Compound & Space group & Method & Remark & Result \\
\hline
glassy 65.3In2O3–23.1WO3–11.6ZnO (mol%) & - & ML-r²SCAN & a learned potential made the glass & zero-frequency dielectric constant 17.3 \\
Ca2YAgSe4 & P2/m & ML-r2SCAN+rVV10 & - & hole effective mass m_h* 0.66 m0 \\